Estimated by a model fitted to DFT

Formula & Space group & Case & Functional & Remark & Result \\
\hline
fluorite CaF2 & - & Ge_i^+2 & ML-estimated r2SCAN & - & migration barrier 1.74 eV \\
LiTaO3 & R3c & interstitial Na diffusion, rhombohedral, charge +1 & estimated r2SCAN & - & diffusion barrier 1.75 eV \\
ceria (CeO2) & Fm-3m & I_O-F_i complex & ML-HSE06 & - & binding energy for I_O(+3) + F_i(0) → I_O–F_i(+3) 1.03 eV \\
zinc-blende ZnSe & - & Ca_Zn-Te_Se complex & ML-HSE06 & - & reaction energy gain for Ca_Zn(0) + Te_Se(+2) → Ca_Zn–Te_Se(+2) 0.24 eV \\
α-Al2O3 & - & I replacing an O atom next to a Si atom occupying an Al site & estimated HSE06 & - & fixed-charge binding energy for I_O(+3) + Si_Al(+1) → I_O–Si_Al(+4) -0.96 eV \\
HfSiO4 & I41/amd & sulfur hopping via vacancies, zircon-type, on O's site, paired with a vacancy of O, charge -2 & ML-predicted r2SCAN & - & migration barrier 4.48 eV \\
wurtzite GaN & - & Ca_Ga-Sc_Ga pair & surrogate HSE06 & - & binding energy associated with Ca_Ga(-1) + Sc_Ga(0) → Ca_Ga–Sc_Ga(-1) 0 eV \\
zinc-blende GaAs & - & single Cu atom replacing Ga paired with a single O interstitial at nearest-neighbour distance & ML-predicted HSE06 & - & binding energy of the -1 complex 0.17 eV \\
bulk hexagonal BN & - & Br_i with charge +3 & surrogate r2SCAN & - & hopping barrier for long-range diffusion 0.74 eV \\
SiGe, ordered as zinc blende (the real alloy is random) & - & Co on Si's site next to Zn on Si's site & ML-HSE06 & - & binding energy (positive if they attract) (Fermi level at the conduction band's bottom) -0.53 eV \\
4H-SiC & - & vacancy-mediated Mo_Si (V_Si partner) in charge state -2 & ML-estimated r2SCAN & - & migration barrier 3.84 eV \\
bixbyite Y2O3 & - & nearest-neighbor pair of a copper interstitial and nitrogen in place of one oxygen atom & ML-HSE06 & shallow levels aren't counted & transition level above valence band (+2/+1) 1.77 eV \\
YF3 & Pnma & migration of interstitial Sn, orthorhombic, charge 0 & ML-HSE06 & - & kinetic barrier to long-range diffusion 0.66 eV \\
β-Ga2O3 & C2/m & complex of a single Ba atom replacing Ga and Al on the Ga sublattice at nearest-neighbour separation & ML-estimated HSE06 & - & binding energy (positive if they attract) (Fermi level at the host's own trapped hole's level) 0.23 eV \\
β-Si3N4 & - & C_N substitutional defect as a nearest neighbour of Ag on the Si sublattice & estimated HSE06 & - & binding energy associated with Ag_Si(-3) + C_N(-1) → Ag_Si–C_N(-4) -1.83 eV \\
diamond (C) & - & Bi on C's site next to Sn on C's site & estimated HSE06 & - & binding energy of the complex formed via Bi_C(+1) + Sn_C(0) + h⁺ → Bi_C–Sn_C(+2) -1.5 eV \\
Cu2O & - & +3 state of interstitially diffusing La, cuprite & surrogate r2SCAN & - & hopping barrier for long-range diffusion 0.96 eV \\
bixbyite Sc2O3 & - & 1NN complex of the S-on-O substitution with Zr at a site normally held by Sc & ML-HSE06 & - & pair binding energy at total charge +5 -1.09 eV \\
wurtzite ZnO & - & Cl in place of one O atom next to Mg substituting for Zn & ML-estimated HSE06 & - & charge-neutral pair binding energy -0.11 eV \\
HfZrO4 & Pc & V_Hf vacancy beside Y on the Hf site, an ordered alloy & ML-estimated HSE06 & shallow levels aren't counted & ε(+1/0) above the valence band maximum 0.74 eV \\
rutile SnO2 & - & one K atom in place of a host Sn atom immediately neighbouring the Ba-on-Sn substitution & ML-estimated HSE06 & - & binding energy (positive if they attract) (Ba_Sn(-2) + K_Sn(-1) → Ba_Sn–K_Sn(-3)) 0.96 eV \\
InGaZnO4 & P2/m & nearest-neighbor pair of a W atom occupying an In site and Se in place of one O atom, an ordered alloy & estimated HSE06 & shallow levels aren't counted & +5/+3 level, VBM-referenced 0.21 eV \\
m-HfO2 & - & V_O vacancy next to a nitrogen atom at an interstitial site & ML-predicted HSE06 & shallow levels aren't counted & energy of the +5/+4 transition above the valence band top 0.64 eV \\
bixbyite In2O3 & Ia-3 & S on the O sublattice in the first coordination shell of Cl at an interstitial site & surrogate HSE06 & - & binding energy (attraction positive) for S_O(+2) + Cl_i(+1) → S_O–Cl_i(+3) -0.33 eV \\